Compound  Symmetry  System  Theory  Result
MgSn2Pd3  Pnma, #62  (031) facet  ML-RPBE  E_ads of COOH (RPBE) -0.53 eV
HgSnAs2  I-42d  (110) surface  an ML model of the study of adsorption in HSE06 (starting from r2SCAN+rVV10's structures)  ΔE_O* (HSE06) 1.34 eV
RuBa3  Pnma, #62  (001) facet  ML-RPBE  N adsorption energy (RPBE) -0.63 eV
La2Si3  Imm2  (211) surface  ML-r2SCAN  energy of adsorption of CO (r²SCAN meta-GGA) -1.22 eV
CdAg2SiSe2Te2  C2, #5  (100) facet  an ML model of the study of adsorption in HSE06+D4 (starting from r2SCAN's structures)  H adsorption energy (HSE06+D4) 1.30 eV
NiCr2Si2  C2/m, #12  (20-1) facet  ML-RPBE  H adsorption energy (RPBE) -0.19 eV
Zr3Co4Si4  Immm  (121) surface  ML-RPBE  E_ads of CO (RPBE) -1.90 eV
BiGe4Te5  Immm, #71  (103) facet  ML-r2SCAN  energy of adsorption of NH3 (r²SCAN meta-GGA) -0.59 eV
SrCa2Ti4O11  P-4  (001) surface  ML-RPBE  Cl adsorption energy (RPBE) 0.20 eV
NiCu  R-3m  (10-17) surface  ML-r2SCAN  fluorine adsorption energy calculated with the r²SCAN functional -0.63 eV
Sr5Ge3O11  P-421c, #114  (101) facet  ML-r2SCAN  oxygen adsorption energy calculated with the r²SCAN functional 1.91 eV
Cu2Pd3S2  R-3m, #166  (0001) facet  ML-r2SCAN  sulfur adsorption energy calculated with the r²SCAN functional -0.20 eV
Mo2V3B6  Cmmm, #65  (001) facet  ML-RPBE  S adsorption energy (RPBE) -2.72 eV
Pd3Ti  Amm2, #38  (001) facet  ML-r2SCAN  energy of adsorption of CH3 (r²SCAN meta-GGA) 0.33 eV
Ga5Ru6Nb  Immm, #71  (001) facet  an ML model of the study of adsorption in HSE06 (starting from r2SCAN's structures)  ΔE_H* (HSE06) -0.62 eV
CdBa3Ge2  P21/c, #14  (10-2) facet  an ML model of the study of adsorption in HSE06+D4 (starting from r2SCAN's structures)  S adsorption energy (HSE06+D4) -2.35 eV
HfZrNi4Al2  P4/mmm  (211) surface  an ML model of the study of adsorption in HSE06 (starting from r2SCAN's structures)  ΔE_ads(NH3) at the HSE06 level -1.21 eV
Sn4Ti3Mn  Pm, #6  (11-1) facet  ML-r2SCAN  nitrogen adsorption energy calculated with the r²SCAN functional -1.85 eV
TaNi7HAu3  P2/m, #10  (001) facet  ML-r2SCAN  hydrogen adsorption energy calculated with the r²SCAN functional -0.01 eV
PbYSr2N  P4/mmm, #123  (001) facet  ML-r2SCAN  hydrogen adsorption energy calculated with the r²SCAN functional -0.59 eV
Ce2Zn6Ge3  P-62m  (11-21) surface  ML-r2SCAN  sulfur adsorption energy calculated with the r²SCAN functional -2.40 eV
Au3AgSr4  Pmm2, #25  (010) facet  ML-r2SCAN  fluorine adsorption energy calculated with the r²SCAN functional -2.88 eV
Tb3Zn3Ga8  Cmcm  (010) surface  ML-RPBE  H adsorption energy (RPBE) -0.02 eV
NiCo12  R-3, #148  (10-11) facet  ML-RPBE  E_ads of OH (RPBE) -0.35 eV